We used a machine-learned model to estimate what the named method would give for every value below; these are not calculations or measurements. Some random noise has been added.

Here the E$_b$ for neutral pair from neutral constituents (positive means attraction) for Mg on Si's site next to interstitial Pd in diamond cubic Si (Fd-3m) is given by ML-estimated HSE06 hybrid DFT as 1.87 eV.
Note that the ML-estimated HSE06 hybrid DFT binding energy (positive if they attract) (between neutral defects) for the complex formed by a W atom occupying a Si lattice site and a Ni atom occupying a Ge lattice site in zincblende SiGe (an ordered alloy) is 1.14 eV.
The table lists the ML-estimated HSE06 hybrid DFT complex binding energy (energy released on pairing) for neutral pair from neutral constituents for a zirconium–molybdenum defect pair (Zr_Ge–Moᵢ) in diamond-cubic germanium as about 1.8 eV.
With ML-estimated HSE06 hybrid DFT, the binding energy (> 0 is attractive) for neutral pair from neutral constituents for N on Si's site next to interstitial Ag in diamond cubic Si (Fd-3m) is about 1.09 eV.
[ML-estimated HSE06 hybrid DFT] The association energy (neutral defects, energy cost of separating the pair) for the N-Mn pair (N(i)–Mn(i)) in zinc-blende Si0.5Ge0.5 (F-43m, an ordered alloy) is 1.5 eV.
For a defect pair of interstitial carbon and a substitutional indium impurity in Si, the Eb (neutral defects, energy released on pairing) at the ML-estimated HSE06 hybrid DFT level of theory is 1.3 eV.
Based on ML-estimated HSE06 hybrid DFT, the complex binding energy for neutral defects (isolated defects minus complex) for Fe on Ge's site next to interstitial W in zinc-blende SiGe (F-43m, an ordered alloy) is estimated at 1.86 eV.
The short answer is that the ML-estimated HSE06 hybrid DFT pair binding energy for neutral defects (positive means attraction) for Ga on Ge's site next to Sb on Ge's site in diamond-cubic Ge (Fd-3m) is 1.46 eV.
The overall binding energy that ML-estimated HSE06 hybrid DFT assigns to a vacancy whose nearest neighbours include one Zn and two Se in diamond-cubic germanium (No. 227) (remark: all defects neutral) is about 5.5 eV.
Modelling the C_{Ge}–Zr_{Ge} center in zinc-blende SiGe (ordered alloy) with ML-estimated HSE06 hybrid DFT, one finds that the association energy (neutral pair from neutral constituents, energy released on pairing) is 0.5 eV.
For a single Zn interstitial held at a vacancy decorated with one Se on adjacent substitutional sites in diamond-cubic germanium (Fd-3m, cubic) (remark: all defects neutral), we find the ML-estimated HSE06 hybrid DFT stepwise interstitial binding energy to be 4.5 eV.
Applied to In on Si's site next to interstitial Cl in diamond cubic Si (Fd-3m), ML-estimated HSE06 hybrid DFT gives the E_bind (neutral defects, energy released on pairing) as 0.9 eV.
The ML-estimated HSE06 hybrid DFT functional places the interstitial binding energy (relative to the existing neutral cluster and a distant neutral interstitial, positive if bound) for an extra Au atom between lattice sites added to a vacancy whose nearest neighbours include three Bi in Si-I at 2.3 eV.
